1. HgScBr (R$\bar{3}$m, #166): ML-r2SCAN+rVV10 650 nm reflectance 40.6 %
2. AgRh$_{2}$Ni$_{2}$ (C2/m, #12): ML-r2SCAN 650 nm reflectance 72.7 %
3. DyMnO3 (R-3c): ML-r2SCAN+U 650 nm reflectance 16.7 %
4. Ta2Pd2Ru2InAl (P-4m2): ML-r2SCAN 650 nm reflectance 49.0 %
5. La17VGe7Rh9 (Immm): ML-r2SCAN 650 nm reflectance 51.1 %
6. Ir$_{2}$Sc$_{3}$Si$_{3}$ (Cmcm, #63): ML-r2SCAN 650 nm reflectance 45.7 %
7. Sc2TaB4 (Immm): ML-r2SCAN 650 nm reflectance 45.8 %
8. AlMg$_{3}$Ca (P2$_{1}$/m, #11): ML-r2SCAN 650 nm reflectance 71.3 %